| compound | symmetry | theory | enthalpy of formation [eV atom⁻¹] |
|---|---|---|---|
| hexagonal K3AsO4 | P6_3/m | ML-DFT (r2SCAN) | -1.87 |
| cubic Cd4Ga6O13 | I-43m | ML-hybrid DFT (HSE06) | -1.63 |